Estimated by a model fitted to DFT

Compound	Method	Remark	Work of separation [J/m^2]
hexagonal GaN(101̄0)/ZnSiO₃(100) interface	surrogate r²SCAN+rVV10	-	2.2
RuAl(100)/SrPd₅(101̄0) interface	surrogate r²SCAN+rVV10	-	4.2
Ti₃B₄(001)/SnO₂(101) interface	surrogate r²SCAN+rVV10	this method failed a lab check: work of separation	3.8
CdP₂(110)/SrZnF₄(001) interface	surrogate r²SCAN+rVV10	-	0.6
F-43m ZnS(111)A on Pmn21 Cu2HgSiS4(010)	surrogate r²SCAN+rVV10	-	0.5
Cu(110)/Ti₂C(100) interface	surrogate r²SCAN+rVV10	-	3.2
NbSb₂(201̄)/Pd₂Si(112̄1) interface	surrogate r²SCAN+rVV10	-	1.9
Cu₃Ge(100)/Pt₂Ge(101̄0) interface	surrogate r²SCAN+rVV10	-	2.9
TaB(010)/hexagonal C(0001) interface	surrogate r²SCAN+rVV10	-	1.7
LiYF₄(112) with an Ag(111) overlayer	surrogate r²SCAN+rVV10	this method failed a lab check: a work of adhesion's change between two substrates	0.4
GdTaO₄(001)/SrH₂(100) interface	surrogate r²SCAN+rVV10	-	1.4
TiRu(110)/ZnCr₂O₄(110) interface	surrogate r²SCAN+rVV10	this method failed a lab check: work of separation	2.7